Neural-network predictions (not simulated directly)

Calculations on MgNp$_{2}$Ta$_{2}$Te$_{6}$S$_{2}$ (Cc) with ML-r2SCAN yield a Debye temperature (Θ$_{D}$) of 208 K.
With ML-r2SCAN, we obtain for Ni8S7O (Cmce) a Debye temperature (Θ$_{D}$) of 381 K.
Calculations on Hf6PdIn (P4/mmm) with ML-r2SCAN yield a Debye temperature (Θ$_{D}$) of 241 K.
With ML-r2SCAN, we obtain for BaCaMg2Co (P4/mmm) a Debye temperature (Θ$_{D}$) of 254 K.